Surrogate-model predictions

| Formula | Theory | Remark | Work of separation (WoS) [J m-2] |
|---|---|---|---|
| hexagonal FeSn (0001)/α-CaF2 (111) interface | surrogate r2SCAN+rVV10 | this method failed a lab check: work of separation | 0.26 |
| Pm-3m SrHg(110) on R-3m Sr2NBr(10-14) | surrogate r2SCAN+rVV10 | this method failed a lab check: work of separation | 0.64 |
| cubic ScS (100)/tetragonal Pd4Se (001) interface | surrogate r2SCAN+rVV10 | - | 2.87 |
| orthorhombic Cu3Sn (100)/hexagonal Co (0001) interface | surrogate r2SCAN+rVV10 | - | 3 |
| hexagonal Zr3Al3C5 (0001)/hexagonal Co (10-11) interface | surrogate r2SCAN+rVV10 | - | 3.2 |
| hexagonal Nd (0001)/cubic BP (110) interface | surrogate r2SCAN+rVV10 | this method failed a lab check: work of separation | 2.6 |
| P63/mmc MoS2(0001) on Fm-3m RbCl(110) | surrogate r2SCAN+rVV10 | - | 0.24 |
| Fm-3m RbCl(100) on P42/mnm ZnF2(100) | surrogate r2SCAN+rVV10 | - | 0.48 |